Estimates for ideal, clean interfaces

Within ML-r²SCAN+rVV10, the cubic LiZn(100)/tetragonal FePd(001) interface is found to have an ideal work of separation of 2.8 J/m².
Within ML-r²SCAN+rVV10, the C15 ScNi₂(110)/cubic CuI(110) interface (remark: this method failed a lab check: work of separation) is found to have an ideal work of separation of 1.84 J/m².